Surrogate-model predictions

Compound & Functional & Remark & Work of separation W$_{sep}$ [J/m²] \\
\hline
P6/mmm SrPd5(11-21) on C2/m Ta2Te3(20-1) & surrogate r²SCAN+rVV10 & - & 1.43 \\
PtS$_{2}$(0001) deposited on ZnFe$_{2}$O$_{4}$(111) & surrogate r²SCAN+rVV10 & - & 0.4 \\
Pb(001)–VSi$_{2}$(0001) interface & surrogate r²SCAN+rVV10 & this method has passed no lab check, and failed one on pairs that react & 1.38 \\
Pm-3m ErMg(111) on P-3m1 Li2CeP2(0001) & surrogate r²SCAN+rVV10 & this method failed a lab check: work of separation & 1.44 \\
Th(100) deposited on ScTaO$_{4}$(110) & surrogate r²SCAN+rVV10 & this method failed a lab check: work of separation & 1.36 \\
Cr(110)–YB$_{6}$(111) interface & surrogate r²SCAN+rVV10 & this method has passed no lab check, and failed one on pairs that react & 3.44 \\
ZnTe(111)A deposited on Bi$_{2}$Se$_{3}$(0001) & surrogate r²SCAN+rVV10 & - & 0.34 \\
Pm-3m YbHg(110) on P4132 Nb3Al2C(110) & surrogate r²SCAN+rVV10 & - & 2.38 \\
Pm-3m Ti3InN(100) on C2/m Ga2O3(100) & surrogate r²SCAN+rVV10 & this method failed a lab check: work of separation & 2.6 \\
CoSi$_{2}$(111) deposited on ZnWO$_{4}$(110) & surrogate r²SCAN+rVV10 & this method failed a lab check: work of separation & 1.61 \\
Hf(0001)–ReB$_{2}$(11−20) interface & surrogate r²SCAN+rVV10 & this method has passed no lab check, and failed one on pairs that react & 5.36 \\
Fe$_{3}$Al(100) deposited on ZrSi$_{2}$(001) & surrogate r²SCAN+rVV10 & - & 3.4 \\
NdPt$_{2}$(111) deposited on PdCoO$_{2}$(01-12) & surrogate r²SCAN+rVV10 & - & 3 \\
NbC(100) deposited on Mo$_{2}$C(111) & surrogate r²SCAN+rVV10 & - & 2.97 \\
P-3m1 BaMg2P2(0001) on R3m InGaZnO4(11-20) & surrogate r²SCAN+rVV10 & - & 1.9 \\
Pd(100) deposited on Ni$_{2}$Si(101) & surrogate r²SCAN+rVV10 & - & 4.12 \\
ThRh$_{3}$(100) deposited on CrO$_{2}$(100) & surrogate r²SCAN+rVV10 & - & 2.54 \\
Rh(111) deposited on K(110) & surrogate r²SCAN+rVV10 & - & 1.25 \\
YAg(111) deposited on MgAu(111) & surrogate r²SCAN+rVV10 & - & 2.64 \\
Au(110) deposited on TiSb$_{2}$(110) & surrogate r²SCAN+rVV10 & - & 2.21 \\
ZrGe(110) deposited on NdGaO$_{3}$(001) & surrogate r²SCAN+rVV10 & this method failed a lab check: work of separation & 1.98 \\
HfSi(110) deposited on TaRuSb(110) & surrogate r²SCAN+rVV10 & this method failed a lab check: work of separation & 2.78 \\
Ti$_{2}$N(110) deposited on NbIr(110) & surrogate r²SCAN+rVV10 & - & 4.66 \\
CuPd(110)–TaB(111) interface & surrogate r²SCAN+rVV10 & this method has passed no lab check, and failed one on pairs that react & 4.07 \\
TmTl(111) deposited on In(101) & surrogate r²SCAN+rVV10 & - & 1.79 \\
TaP(001) deposited on Sr$_{4}$As$_{2}$O(110) & surrogate r²SCAN+rVV10 & this method failed a lab check: work of separation & 1.31 \\
Mo$_{5}$Si$_{3}$(100) deposited on TiC(100) & surrogate r²SCAN+rVV10 & - & 3.05 \\
BiInO$_{3}$(010) deposited on NaErS$_{2}$(10-14) & surrogate r²SCAN+rVV10 & - & 0.87 \\
NbGa$_{3}$(001) deposited on PdGe(011) & surrogate r²SCAN+rVV10 & - & 2.1 \\
MnAs(10-11) deposited on Zr$_{3}$AlN(001) & surrogate r²SCAN+rVV10 & - & 2.82 \\
LiBr(100) deposited on ZnAl$_{2}$Se$_{4}$(100) & surrogate r²SCAN+rVV10 & - & 0.18 \\
RuAl(100) deposited on GeS(100) & surrogate r²SCAN+rVV10 & this method failed a lab check: work of separation & 3.47 \\